Neural-network predictions for real and hypothetical materials

a-Ta12.9Al11.9Hf5.6Si2.7O66.8 / ML-DFT (r2SCAN) (remark: a learned potential made the glass) / total dielectric constant (electronic + ionic) 13